# Values estimated by a neural network for possibly hypothetical materials (not first-principles results)

ML-r2SCAN+rVV10 run on rhombohedral RbDyS₂ (0001)/cubic Cu₃TaSe₄ (110), coincidence cell 2 (remark: this method failed a lab check) finished: work of separation = 0.6 J m-2
ML-r2SCAN+rVV10 run on tetragonal NbO₂ (100)/rhombohedral InSe (0001) (remark: this method failed a lab check) finished: work of separation = 0.3 J m-2
ML-r2SCAN+rVV10 run on P4/nmm BaHCl(001) on P2/c ScNbO4(010), fit 2 (remark: this method failed a lab check) finished: work of separation = 0.5 J m-2
ML-r2SCAN+rVV10 run on cubic VH₂ (111)/cubic Si (100) (remark: this method failed a lab check) finished: work of separation = 1.7 J m-2